# Estimates from a network trained on simulations for materials that may not exist (not first-principles results)

[ML-r2SCAN meta-GGA] a-Al2O3/Os3Mg interface, with 4.5 interfacial O atoms per nm² (remark: a learned potential made the glass; this method failed a lab check): effective work function (EWF) = 4.08 eV